Approximate values from a learned model for known or invented materials.

Task: estimate the ML-r²SCAN+rVV10 result for Au1 Cs2 K1 O2 (P4₂/mnm, No. 136).
Answer: hole mass 4.5 m_e